Crystal  Space group  Method  Result
InCu₂NaF₈  I-4  ML-r²SCAN  ΔEf -2.34 eV per atom
As₂S₃(010) surface  P2₁/c  ML-r2SCAN+rVV10  ionisation energy 6.00 eV
indium(101)/delafossite-type copper aluminum oxide (01−12) interface  -  ML-r2SCAN+rVV10 with HSE06 band edges  electron Schottky barrier 1.35 eV
Cu₃In₂P₄O₁₆  P2₁/c  ML-r²SCAN  mh* 9.3 m_0
rhodium(111)/ML tin monosulfide contact  -  ML-r2SCAN+rVV10  unrelaxed interfacial cleavage energy 2.05 J/m2
BiPt₂Y₅  I4/mcm  ML-r²SCAN  direction-averaged coefficient of linear thermal expansion (CLTE) at 300 K 13.7 ×10⁻⁶ K⁻¹
CSnO4  Pmc21  ML-PBE0  static dielectric constant κ 7.9
BSbTeSe₃  R3m  ML-r2SCAN+rVV10  predicted bandgap energy 0.00 eV